AgRh(CO3)2 (space group R-3)
functional: ML-r2SCAN shifted to the HSE06 gap
refractive index in the long-wavelength limit: 2.07

C14H15Cl2NO (space group P-1)
functional: ML-r2SCAN+rVV10 shifted to the HSE06 gap
refractive index in the long-wavelength limit: 1.75